Estimated by a model fitted to DFT

Crystal	Space group	System	Method	Remark	E_C − ε(-2/-3) [eV]
monoclinic HfO2	P21/c	W on Hf's site next to interstitial Li	ML-HSE06	shallow levels aren't counted	0.14